Estimated by a model fitted to DFT

formula, space group, system, functional, remark, result
BN, F-43m, single Fe atom replacing B in the first coordination shell of the F interstitial, estimated HSE06, -, binding energy of the -1 complex 1.03 eV
wurtzite AlN, -, nearest-neighbor pair of a Cr atom at an interstitial site and Hf on the Al site, surrogate HSE06, -, fixed-charge binding energy (q = +3) -0.98 eV
argutite (GeO2), -, Cl_O-Li_Ge complex, ML-HSE06, shallow levels aren't counted, thermodynamic charge transition level (0/-1) from the valence band 1.2 eV
hexagonal La2O3, -, nearest-neighbour pair of a vacancy left by a missing La atom and C occupying one O site, ML-estimated HSE06, -, energy released by the reaction C_O(-1) + v_La(-3) → C_O–v_La(-4) -0.29 eV
4H-SiC, P63mc, B atom occupying a Si site next to a Se atom occupying a Si site, estimated HSE06, -, "binding energy, neutral complex from neutral partners 2.56 eV"
zinc-blende ZnS, -, Y substituting for Zn next to a Cu_i interstitial, ML-predicted HSE06, -, binding energy with pair and constituents neutral 1.51 eV
zinc-blende GaAs, F-43m, Ta at a site normally held by Ga adjacent to the O_As substitutional defect, ML-HSE06, shallow levels aren't counted, ε(0/-1) referenced to the valence band edge 1.14 eV
MgO, Fm-3m, nearest-neighbor pair of a Fe_Mg substitution and B substituting for Mg, ML-estimated HSE06, shallow levels aren't counted, transition level above valence band (+1/0) 5.27 eV
monoclinic HfO2, -, H at an interstitial site in the first coordination shell of Cu at an interstitial site, ML-HSE06, shallow levels aren't counted, position of the 0/-2 level above the VBM 5.2 eV
germanium, -, one Cl atom in an interstitial position and the Pt_Ge substitutional defect side by side, ML-estimated HSE06, shallow levels aren't counted, location of ε(0/-1) above the valence band edge 0.44 eV
diamond cubic Si, -, interstitial vanadium atom adjacent to a silver substitutional, ML-HSE06 hybrid DFT, -, binding energy (positive if they attract) (between neutral defects) 2.04 eV
alpha-SnO, -, Cu on Sn's site next to K on Sn's site, ML-HSE06, -, E_B (neutral) 0.78 eV
monoclinic ZrO2, -, N at a site normally held by O adjacent to Zn at a site normally held by Zr, ML-estimated HSE06, shallow levels aren't counted, distance of the +1/0 level below the conduction band 2.77 eV
AlAs, F-43m, "0 state of He(i), zinc-blende", ML-estimated r2SCAN, -, migration barrier 0.85 eV
zinc-blende ZnSe, -, vacancy-assisted Nb on Zn sites (with V_Zn) carrying total charge -2, ML-r2SCAN, -, migration enthalpy 1.63 eV
anatase (TiO2), -, phosphorus replacing an oxygen atom beside an iodine atom occupying an oxygen site, surrogate HSE06, shallow levels aren't counted, location of ε(+4/+2) above the valence band edge 2.58 eV
cubic In2O3, -, molybdenum on the indium site paired with an iron interstitial, ML-estimated HSE06, shallow levels aren't counted, ε(+5/+4) above the valence band maximum 1.01 eV
cuprite Cu2O, -, O monovacancy in the first coordination shell of Zn occupying one Cu site, ML-HSE06, -, pair binding energy (Zn_Cu(-1) + v_O(0) → Zn_Cu–v_O(-1)) 0.34 eV
ZnTe, F-43m, "migration of interstitial Si, zinc-blende, charge 0", ML-predicted r2SCAN, -, rate-limiting migration barrier 0.51 eV
beta-Ga2O3, C2/m, "Zr on the Ga site next to an extra, interstitial Fe atom", estimated HSE06, -, energy gain upon Zr_Ga(+1) + Fe_i(0) → Zr_Ga–Fe_i(+1) 0.11 eV
zinc-blende GaSb, -, germanium at a gallium site paired with a missing antimony atom, surrogate HSE06, -, fixed-charge binding energy (q = -1) 0.87 eV
β-Si3N4, -, B_Si-C_Si complex, ML-HSE06, shallow levels aren't counted, ε(-1/-2) − E_V 4.54 eV
wurtzite ZnO, P63mc, iron in place of one zinc atom paired with silicon replacing a zinc atom, ML-predicted HSE06, -, binding energy for all-neutral constituents 0.07 eV
wurtzite GaN, -, 1NN complex of a single Ca atom replacing Ga with K at an interstitial site, estimated HSE06, shallow levels aren't counted, +1/0 level relative to the VBM 0.21 eV
alpha-quartz SiO2, P3221, Sn_Si substitutional defect in the first coordination shell of the Cu-on-Si substitution, surrogate HSE06, -, binding energy of the 0 complex 0.47 eV
orthorhombic Si2N2O, -, interstitial Cr atoms in charge state 0, surrogate HSE06, -, energy barrier for diffusion (excluding formation) 0.45 eV
C, Fd-3m, Al occupying one C site in the first coordination shell of a single Bi atom replacing C, ML-HSE06, -, "complex binding energy, Al_C(-1) + Bi_C(+1) → Al_C–Bi_C(0) 1.02 eV"
alpha-Al2O3, R-3c, C occupying one Al site and one F atom in an interstitial position on neighbouring sites, ML-HSE06, shallow levels aren't counted, transition level above valence band (+1/0) 1.3 eV
rhombohedral LaAlO3, -, one Hf atom in place of a host La atom directly beside Be on the Al sublattice, estimated HSE06, shallow levels aren't counted, transition level above valence band (+1/0) 0.63 eV
ZB InP, -, O on P's site next to Si on P's site, ML-predicted HSE06, -, "binding energy, neutral complex from neutral partners 1.56 eV"
zinc-blende GaP, F-43m, C_Ga substitutional defect with the Fe interstitial as its nearest neighbour, ML-predicted HSE06, shallow levels aren't counted, position of the 0/-1 level above the VBM 1.69 eV
wurtzite BeO, -, +1 state of As_Be with a neighbouring V_Be, ML-predicted HSE06, -, activation energy for migration 2.66 eV